SrPtS3 (Pnma) / ML-r²SCANh / predicted band gap: 1.45 eV
NaLiMgGe (F-43m) / ML-r2SCAN / predicted band gap: 0.34 eV
NiRu2IrMg4 (R-3m) / ML-r2SCAN / predicted band gap: 0.00 eV
Cu3Hg3Ge2S12 (P21/m) / ML-r²SCAN+rVV10 / predicted band gap: 0.00 eV
Sm₄Cd₂PdPtO₁₂ (P2₁/c, #14) / ML-r2SCAN (remark: 4f levels left out) / predicted band gap: 1.56 eV
Mo$_{5}$Os$_{4}$Ir$_{15}$ (C2/m) / ML-r2SCAN / predicted band gap: 0.00 eV
Sn$_{5}$Po$_{3}$P$_{2}$Pd$_{2}$ (Pnma) / ML-r²SCAN+rVV10 / predicted band gap: 0.00 eV
AlIn$_{2}$GaAg$_{4}$S$_{8}$ (I4$_{1}$/acd) / ML-r²SCANh / predicted band gap: 1.80 eV